At the ML-r2SCAN level, Sc2Y2C3 (P-42m, no. 111) shows a reflectance at 550 nm of 38.4 %. According to ML-r2SCAN+rVV10, K3BiSc2Se6 (C2/m, no. 12) (at T = 300 K) has a thermal diffusivity of the lattice of 1.33 mm²/s.